Formula, Space group, Method, Result
RuAu3P3, "Pmn21, no. 31", ML-r²SCAN+rVV10, plasma frequency 2.98 eV
SrAl2, "Fd-3m, no. 227", ML-DFT (r2SCAN), plasma frequency 5.55 eV
V8GaCoSn2N4, "Cmmm, no. 65", ML-DFT (r2SCAN), plasma frequency 2.18 eV
Eu4PdAl3, "Pmm2, no. 25", ML-DFT (r2SCAN), plasma frequency 2.28 eV
Ti2Ni2Cu, "P4/mbm, no. 127", "ML-r²SCAN, from the Fermi surface", mean plasma frequency 3.58 eV
W2Co5GaCu2, "P4/mbm, no. 127", ML-DFT (r2SCAN), plasma frequency 2.49 eV
TiV3Tc2Ni8Pd6, "C2, no. 5", ML-DFT (r2SCAN), plasma frequency 2.36 eV
ordered Hf0.2Zr0.8Ru, "P4/mmm, no. 123", ML-DFT (r2SCAN), plasma frequency 4.37 eV
MnIn2GaPd4, "P4/nmm, no. 129", ML-DFT (r2SCAN), plasma frequency 6.36 eV
Y3Pt4Sc2, "P2/m, no. 10", ML-DFT (r2SCAN), plasma frequency 2.60 eV
Fr4PuHf3Te4F8, "Amm2, no. 38", ML-r²SCAN+rVV10, plasma frequency 1.01 eV
Rh3Au, "Pm-3m, no. 221", ML-DFT (r2SCAN), plasma frequency 7.13 eV